Learned estimates of DFT results for possibly hypothetical materials

Compound; Space group; Theory; Result
Si11Sn11H4O2F8; No. 5; ML-r2SCAN+rVV10 shifted to the HSE06 gap; onset of direct absorption at 10 per μm 2.18 eV
Cs3Y(VO4)2; No. 4; ML-r2SCAN shifted to the HSE06 gap; Abbe number 31.6